CuPd(110) on an AlN(11−20) substrate
functional: ML-r2SCAN+rVV10 with HSE06 band edges
electron barrier height: 3.30 eV

Bi(0001) on a LaInO₃(100) substrate
functional: ML-r2SCAN+rVV10 with HSE06 band edges
electron barrier height: 1.63 eV